Machine-learning estimates, not calculations

Formula  Space group  Case  Functional  Remark  Result
SnO  P4/nmm  Fe migration by the interstitial mechanism, tetragonal, charge +2  surrogate hybrid DFT (HSE06)  -  migration barrier 0.66 eV
Si2N2O  #36  N_i-Ti_Si  surrogate hybrid DFT (HSE06)  shallow levels aren't counted  acceptor ionization energy (-/0) 2.65 eV